Approximate values from a learned model for possibly hypothetical materials (not simulated directly):

We ran ML-r2SCAN meta-GGA on Te3O8(OH)2 (space group P-1) and found that its electronic permittivity is 3.94. When Ni5GeO4(BO3)2 (space group Pnma) is calculated with ML-r2SCAN+U, the estimated band gap is 3.30 eV. When amorphous Ag38Sb26Te36 is calculated with ML-r2SCAN meta-GGA (remark: a learned potential made the glass), the static dielectric constant is 32.2. We ran ML-HSE06 with spin–orbit coupling on the AlP–Al0.25Ga0.75As0.375P0.625 heterointerface grown on InP(001) (remark: this method failed a lab check) and found that its electron barrier from the first layer into the second is 0.27 eV.